formula & space group & case & method & remark & result \\
\hline
tin monosulfide & Pnma, orthorhombic & Nd at the Sn position & ML-DD-RSH-CAM & further charges may be stable; 4f levels left out & (+/0) level relative to the valence band maximum 1.19 eV \\
NaCdGaTe3 & Cm, monoclinic & - & ML-r2SCAN+rVV10 & - & K_0 30.6 GPa \\